# Output of a DFT surrogate for known or invented materials (not first-principles results)

amorphous Bi10Sn58In32; ML-r2SCAN+rVV10 (remark: a learned potential made the glass); Young's modulus: 39.9 GPa
amorphous Co₀.₇₉Fe₀.₁₃P₀.₀₈; ML-DFT-r2SCAN (remark: a learned potential made the glass; the modulus is about 15% above a fully relaxed glass's); Young's modulus: 157 GPa
amorphous In₀.₅₁Ge₀.₄₉O₁.₇₅; ML-r2SCAN+rVV10 (remark: a learned potential made the glass); Young's modulus: 91 GPa
amorphous Sn59Ga34Mg7 oxide; ML-r2SCAN+rVV10 (remark: a learned potential made the glass); Young's modulus: 131 GPa
amorphous Zr₀.₅₅La₀.₄₅O₁.₇₈; ML-r2SCAN+rVV10 (remark: a learned potential made the glass); Young's modulus: 106 GPa
amorphous silicon-carbon-hydrogen (51 at.% Si, 6 at.% C and 43 at.% H, 2.089 g/cm3); ML-r2SCAN+rVV10 (remark: a learned potential made the glass); Young's modulus: 79 GPa
amorphous Al₀.₄₅C₀.₂₂Y₀.₂₂H₀.₁₁ (2.905 g/cm3); ML-r2SCAN+rVV10 (remark: a learned potential made the glass); Young's modulus: 168 GPa
amorphous Ta₀.₈Zr₀.₂O₂.₄; ML-r2SCAN+rVV10 (remark: a learned potential made the glass); Young's modulus: 98 GPa